At the ML-r²SCAN+rVV10 level, Ni(111) on PtSi(011) (remark: this method failed a lab check) shows an interfacial work of separation of 3.35 J/m2. At the ML-r²SCAN+rVV10 level, Al(111) on baddeleyite-structured ZrO₂(1̄11) (remark: this method failed a lab check) shows an interfacial work of separation of 1.10 J/m2. According to ML-r²SCAN+rVV10, Tl(0001) on Ta₃N₅(110) (remark: this method failed a lab check) has an interfacial work of separation of 0.72 J/m2. At the ML-r²SCAN+rVV10 level, TiAl(101) on ScPO₄(100) (remark: this method failed a lab check) shows an interfacial work of separation of 0.92 J/m2. According to ML-r²SCAN+rVV10, CuPd(110) on MgTiO3(0001) (ilmenite structure) (remark: this method failed a lab check) has an interfacial work of separation of 0.98 J/m2. According to ML-r²SCAN+rVV10, CuPd(110) on BaF₂(110) (remark: this method failed a lab check) has an interfacial work of separation of 0.50 J/m2. At the ML-r²SCAN+rVV10 level, Ca(111) on InTaO4(010) (wolframite structure) (remark: this method failed a lab check) shows an interfacial work of separation of 2.45 J/m2. According to ML-r²SCAN+rVV10, Os(0001) on BeO(101̄0) (remark: this method failed a lab check) has an interfacial work of separation of 0.86 J/m2.